Estimated by a model fitted to DFT

Within ML-estimated HSE06, Ti in place of one Hf atom beside Ta replacing a Hf atom in monoclinic HfO2 (P21/c) (remark: shallow levels aren't counted) is found to have an energy of the -2/-3 transition above the valence band top of 5.63 eV.